{"formula": "junction between InGaP (In fraction 0.5) and AlAsSb (Sb fraction 0.4375), strained to InP (001)", "xc": "ML-HSE06 + spin-orbit coupling", "remark": "this method failed a lab check", "VBM of In0.5Ga0.5P relative to AlAs0.5625Sb0.4375 [eV]": -0.2}
{"formula": "junction between ZnCdSe (Zn fraction 0.1875) and GaAsSb (Sb fraction 0.5625), strained to InP (001)", "xc": "ML-HSE06 + spin-orbit coupling", "remark": "this method failed a lab check", "VBM of Zn0.1875Cd0.8125Se relative to GaAs0.4375Sb0.5625 [eV]": -1.2}
{"formula": "AlAs0.3125Sb0.6875/Al0.5625Ga0.4375As0.4375Sb0.5625 on GaSb(110)", "xc": "ML-HSE06 + spin-orbit coupling", "remark": "this method failed a lab check", "VBM of AlAs0.3125Sb0.6875 relative to Al0.5625Ga0.4375As0.4375Sb0.5625 [eV]": -0.2}
{"formula": "junction between GaAs0.5P0.25Sb0.25 and Hg0.6875Zn0.125Cd0.1875S, strained to GaAs (001)", "xc": "ML-HSE06 + spin-orbit coupling", "remark": "this method failed a lab check", "VBM of GaAs0.5P0.25Sb0.25 relative to Hg0.6875Zn0.125Cd0.1875S [eV]": 0.9}
{"formula": "junction between AlGaSb (Al fraction 0.5625) and Al0.125Ga0.875As0.25Sb0.75, strained to GaSb (001)", "xc": "ML-HSE06 + spin-orbit coupling", "remark": "this method failed a lab check", "VBM of Al0.5625Ga0.4375Sb relative to Al0.125Ga0.875As0.25Sb0.75 [eV]": -0.2}
{"formula": "junction between AlGaAs (Al fraction 0.0625) and InAlSb (In fraction 0.1875), strained to InP (001)", "xc": "ML-HSE06 + spin-orbit coupling", "remark": "this method failed a lab check", "VBM of Al0.0625Ga0.9375As relative to In0.1875Al0.8125Sb [eV]": -0.4}
{"formula": "junction between AlGaN (Al fraction 0.8125) and AlInN (Al fraction 0.4375), strained to ZnO (0001)", "xc": "ML-HSE06 + spin-orbit coupling", "remark": "this method failed a lab check", "VBM of Al0.8125Ga0.1875N relative to Al0.4375In0.5625N [eV]": -0.5}
{"formula": "junction between GeSn (Sn fraction 0.0625) and Zn0.5Cd0.5S0.25Se0.75, strained to Si0.5Ge0.5 (001)", "xc": "ML-HSE06 + spin-orbit coupling", "remark": "this method failed a lab check", "VBM of Ge0.9375Sn0.0625 relative to Zn0.5Cd0.5S0.25Se0.75 [eV]": 1.6}
{"formula": "junction between MgS and AlGaAs (Al fraction 0.125), strained to GaAs (001)", "xc": "ML-HSE06 + spin-orbit coupling", "remark": "this method failed a lab check", "VBM of MgS relative to Al0.125Ga0.875As [eV]": -2.4}
{"formula": "junction between InAsSb (Sb fraction 0.0625) and In0.625Ga0.375As0.5Sb0.5, strained to GaSb (001)", "xc": "ML-HSE06 + spin-orbit coupling", "remark": "this method failed a lab check", "VBM of InAs0.9375Sb0.0625 relative to In0.625Ga0.375As0.5Sb0.5 [eV]": -0.3}
{"formula": "junction between InGaAs (In fraction 0.9375) and InGaAs (In fraction 0.6875), strained to Hg0.6875Cd0.3125Se (001)", "xc": "ML-HSE06 + spin-orbit coupling", "remark": "this method failed a lab check", "VBM of In0.9375Ga0.0625As relative to In0.6875Ga0.3125As [eV]": -0.1}
{"formula": "junction between AlN and InAlN (In fraction 0.1875), strained to Al0.5Ga0.5N (0001)", "xc": "ML-HSE06 + spin-orbit coupling", "remark": "this method failed a lab check", "VBM of AlN relative to In0.1875Al0.8125N [eV]": -0.4}
{"formula": "In0.25Ga0.75As/In0.3125Al0.5Ga0.1875As on InAs0.0625P0.9375(001)", "xc": "ML-HSE06 + spin-orbit coupling", "remark": "this method failed a lab check", "VBM of In0.25Ga0.75As relative to In0.3125Al0.5Ga0.1875As [eV]": 0.3}
{"formula": "junction between GaAsSb (Sb fraction 0.5) and CdMgS (Cd fraction 0.625), strained to Ge (110)", "xc": "ML-HSE06 + spin-orbit coupling", "remark": "this method failed a lab check", "VBM of GaAs0.5Sb0.5 relative to Cd0.625Mg0.375S [eV]": 2.3}
{"formula": "Al0.375Ga0.625As0.875Sb0.125/In0.25Al0.25Ga0.5As on AlAs0.25Sb0.75(001)", "xc": "ML-HSE06 + spin-orbit coupling", "remark": "this method failed a lab check", "VBM of Al0.375Ga0.625As0.875Sb0.125 relative to In0.25Al0.25Ga0.5As [eV]": 0.1}
{"formula": "junction between SiGe (Ge fraction 0.25) and SiSn (Sn fraction 0.09375), strained to Si0.03Ge0.97 (001)", "xc": "ML-HSE06 + spin-orbit coupling", "remark": "this method failed a lab check", "VBM of Si0.75Ge0.25 relative to Si0.90625Sn0.09375 [eV]": 0.0}
{"formula": "junction between AlGaAs (Al fraction 0.4375) and AlGaAs (Al fraction 0.6875), strained to GaAs (001)", "xc": "ML-HSE06 + spin-orbit coupling", "remark": "this method failed a lab check", "VBM of Al0.4375Ga0.5625As relative to Al0.6875Ga0.3125As [eV]": 0.1}
{"formula": "junction between CdS0.375Se0.5625Te0.0625 and ZnSeTe (Te fraction 0.625), strained to GaAs (001)", "xc": "ML-HSE06 + spin-orbit coupling", "remark": "this method failed a lab check", "VBM of CdS0.375Se0.5625Te0.0625 relative to ZnSe0.375Te0.625 [eV]": -0.7}
{"formula": "In0.0625Al0.9375N/Al0.75Ga0.25N on In0.125Ga0.875N(0001)", "xc": "ML-HSE06 + spin-orbit coupling", "remark": "this method failed a lab check", "VBM of In0.0625Al0.9375N relative to Al0.75Ga0.25N [eV]": -0.1}
{"formula": "GaP0.3125Sb0.6875/In0.5625Ga0.4375As0.9375Sb0.0625 on GaAs(110)", "xc": "ML-HSE06 + spin-orbit coupling", "remark": "this method failed a lab check", "VBM of GaP0.3125Sb0.6875 relative to In0.5625Ga0.4375As0.9375Sb0.0625 [eV]": 0.4}
{"formula": "junction between AlP and In0.5Ga0.5As0.625P0.375, strained to GaAs (001)", "xc": "ML-HSE06 + spin-orbit coupling", "remark": "this method failed a lab check", "VBM of AlP relative to In0.5Ga0.5As0.625P0.375 [eV]": -0.9}
{"formula": "junction between In0.625Al0.1875Ga0.1875P and InAlP (In fraction 0.125), strained to GaAs (001)", "xc": "ML-HSE06 + spin-orbit coupling", "remark": "this method failed a lab check", "VBM of In0.625Al0.1875Ga0.1875P relative to In0.125Al0.875P [eV]": 0.3}
{"formula": "junction between ZnSSe (Se fraction 0.8125) and InGaP (In fraction 0.125), strained to Zn0.5625Cd0.4375Se (001)", "xc": "ML-HSE06 + spin-orbit coupling", "remark": "this method failed a lab check", "VBM of ZnS0.1875Se0.8125 relative to In0.125Ga0.875P [eV]": -0.6}
{"formula": "junction between InAsP (P fraction 0.375) and In0.875Al0.125As0.625P0.375, strained to AlAs0.0625Sb0.9375 (001)", "xc": "ML-HSE06 + spin-orbit coupling", "remark": "this method failed a lab check", "VBM of InAs0.625P0.375 relative to In0.875Al0.125As0.625P0.375 [eV]": 0.0}
{"formula": "junction between GaAsSb (Sb fraction 0.8125) and InAs0.5625P0.1875Sb0.25, strained to GaSb (110)", "xc": "ML-HSE06 + spin-orbit coupling", "remark": "this method failed a lab check", "VBM of GaAs0.1875Sb0.8125 relative to InAs0.5625P0.1875Sb0.25 [eV]": 0.3}
{"formula": "junction between GaAsSb (Sb fraction 0.75) and GaAsP (P fraction 0.4375), strained to Si (001)", "xc": "ML-HSE06 + spin-orbit coupling", "remark": "this method failed a lab check", "VBM of GaAs0.25Sb0.75 relative to GaAs0.5625P0.4375 [eV]": 1.2}
{"formula": "junction between ZnCdSe (Zn fraction 0.4375) and InGaAs (In fraction 0.125), strained to GaAs (001)", "xc": "ML-HSE06 + spin-orbit coupling", "remark": "this method failed a lab check", "VBM of Zn0.4375Cd0.5625Se relative to In0.125Ga0.875As [eV]": -0.8}
{"formula": "junction between In0.3125Ga0.6875As0.3125Sb0.6875 and In0.375Al0.625As0.5Sb0.5, strained to InAs (001)", "xc": "ML-HSE06 + spin-orbit coupling", "remark": "this method failed a lab check", "VBM of In0.3125Ga0.6875As0.3125Sb0.6875 relative to In0.375Al0.625As0.5Sb0.5 [eV]": 0.4}
{"formula": "junction between GaSb and InAsP (P fraction 0.9375), strained to Ge (110)", "xc": "ML-HSE06 + spin-orbit coupling", "remark": "this method failed a lab check", "VBM of GaSb relative to InAs0.0625P0.9375 [eV]": 1.3}
{"formula": "junction between In0.0625Al0.6875Ga0.25N and GaN, strained to ZnO (0001)", "xc": "ML-HSE06 + spin-orbit coupling", "remark": "this method failed a lab check", "VBM of In0.0625Al0.6875Ga0.25N relative to GaN [eV]": -0.4}
{"formula": "Al0.625Ga0.375N/In0.0625Al0.0625Ga0.875N on AlN(0001)", "xc": "ML-HSE06 + spin-orbit coupling", "remark": "this method failed a lab check", "VBM of Al0.625Ga0.375N relative to In0.0625Al0.0625Ga0.875N [eV]": -0.7}
{"formula": "In0.1875Al0.25Ga0.5625As/In0.5Ga0.5As0.875Sb0.125 on MgSe(110)", "xc": "ML-HSE06 + spin-orbit coupling", "remark": "this method failed a lab check", "VBM of In0.1875Al0.25Ga0.5625As relative to In0.5Ga0.5As0.875Sb0.125 [eV]": -0.2}